The ML-estimated enthalpy of formation ΔH_f of CoPd2Tb takes the value -0.57 eV/atom.